Surrogate-model predictions for possibly hypothetical materials (not first-principles results)

| Formula | Functional | Remark | Effective work function [eV] |
|---|---|---|---|
| Ir3V on amorphous Al2O3 | ML-DFT-r2SCAN | a learned potential made the glass; this method failed a lab check | 4.76 |
| a-ZrO2/crystalline Mo3Ru interface | ML-DFT-r2SCAN | a learned potential made the glass; this method failed a lab check | 4.07 |
| a-HfO2/crystalline Mo3AlC4 interface | ML-DFT-r2SCAN | a learned potential made the glass; this method failed a lab check | 4.03 |
| Bi3Co on amorphous SiO2 | ML-DFT-r2SCAN | a learned potential made the glass; this method failed a lab check | 4.03 |
| Al3Ru on amorphous Al2O3 | ML-DFT-r2SCAN | a learned potential made the glass; this method failed a lab check | 3.63 |
| a-ZrO2/crystalline Al3Ag interface, with 2 O/nm² at the interface | ML-DFT-r2SCAN | a learned potential made the glass; this method failed a lab check | 3.54 |
| Cd3Fe on amorphous Al2O3 | ML-DFT-r2SCAN | a learned potential made the glass; this method failed a lab check | 3.87 |
| TaSi3 on amorphous HfO2 | ML-DFT-r2SCAN | a learned potential made the glass; this method failed a lab check | 3.88 |